Approximate values from a learned model for possibly hypothetical materials (not first-principles results):

Compound; Space group; Functional; Interband ε2 (2 eV)
Al15Ge2Pd6Ru10Au3; P4/mmm; ML-r2SCAN meta-GGA; 14.9
Zr4PdRh3; P4/mmm; ML-r2SCAN meta-GGA; 8.4